Properties predicted by machine learning for known or invented materials (not calculations)

With ML-r2SCAN, we obtain for the (112) surface of MgS2 (space group I41md) a surface energy of 0.48 J/m2.
Calculations on amorphous B₁₄Fe₅₆Nb₃₀ with ML-r2SCAN (remark: a learned potential made the glass) yield a formation energy of 0.05 eV/atom.
With ML-r2SCAN with HSE06 band edges, we obtain for O vacancy in SrAl12O19 (space group P63/mmc) (in the growth that favours it most) (remark: further charges may be stable) a formation energy with Fermi level in mid gap of 0.82 eV.
With ML-r2SCAN, we obtain for amorphous Mo53Ta47 (remark: a learned potential made the glass) a density of 13.22 g/cm³.
With ML-r2SCAN+rVV10, we obtain for molybdenum diselenide monolayer on an yttrium (10-10) electrode a unrelaxed work of separation of 2.23 J/m².
Calculations on ScMgAlTe₄ (space group I-4) with ML-r2SCAN yield an electronic permittivity by r2SCAN of 6.23.
Calculations on KNbO3/SrZrO3 on SrTiO3(001) with an ML model of a dielectric-dependent hybrid + spin-orbit coupling (remark: this method failed a lab check) yield a hole barrier from the first layer into the second of 0.34 eV.
Calculations on Si₃Ti deposited on a-ZrO₂ with ML-r2SCAN (remark: a learned potential made the glass) yield a unrelaxed work of separation of 1.88 J/m².
Calculations on Ca3In4O9 (space group C2/m) with ML-HSE06 yield a predicted band gap of 3.53 eV.
With ML-r2SCAN+rVV10, we obtain for the (10-12) facet of MnBr (space group P3₂21) a surface energy of 0.24 J/m2.
With ML-r2SCAN, we obtain for the (0 0 1) facet of Ga₅Ge (space group Cmmm) a surface energy of 0.42 J/m2.
Calculations on LaYIn₆ (space group P4/mmm) with ML-r2SCAN, quasi-harmonic to first order yield a mean linear thermal expansion at 300 K by r2SCAN of 17.0 10⁻⁶/K.
With ML-r2SCAN+rVV10, we obtain for two-layer NiSb₂F₁₂ (remark: this method failed a lab check) a work of separation of 0.289 J/m².
With ML-r2SCAN, we obtain for Ba₁₂Sr₁₂TiGe₇O₄₀ (space group Imm2) a hole mass of 4.5 m_e.
Calculations on Pa-3 RuS2(100) on P-43m Cu3NbS4(110), fit 3 with ML-r2SCAN+rVV10 with HSE06 band edges yield a valence offset (film less substrate) of -0.21 eV.
Calculations on YThGa₄Ir₂ (space group P-3m1) with ML-PBEsol + spin-orbit coupling yield a phonon-limited resistivity at 300 K of 38.1 μΩ cm.
Calculations on amorphous In₂O₃-Y₂O₃-MgO (32.1 mol% Y₂O₃ and 11.3 mol% MgO, balance In₂O₃) with ML-r2SCAN with HSE06's shift (remark: a learned potential made the glass; this method failed a lab check) yield a predicted Tauc gap of 2.88 eV.
With ML-HSE06, we obtain for Sr₂Tl₂ZrTe₅ (space group C2/m) a formation energy of -1.17 eV/atom.
Calculations on La11As4 (space group F-43m) with ML-r2SCAN+rVV10 yield a bulk modulus of 46.7 GPa.
With ML-r2SCAN, we obtain for AgSiTaO₅ (space group C2/c) a hole mass of 6.7 m_e.
Calculations on a potassium niobate/Sr₀.₅Ca₀.₅HfO₃ heterostructure, (001) orientation, at the in-plane lattice constant of NdScO₃ with an ML model of a dielectric-dependent hybrid + spin-orbit coupling (remark: this method failed a lab check) yield a hole barrier from the first layer into the second of 0.54 eV.
Calculations on the (0001) surface of InZrN2 (space group P-3m1) with ML-r2SCAN yield a surface energy of 0.27 J/m2.
With ML-r2SCAN+rVV10, we obtain for two-layer LiTa₂S₄ (remark: this method failed a lab check) a work of separation of 0.395 J/m².
Calculations on amorphous Si₀.₆₂C₀.₃₈ (ρ = 2.680 g/cm³) with ML-r2SCAN (remark: a learned potential made the glass) yield a static dielectric constant of 16.1.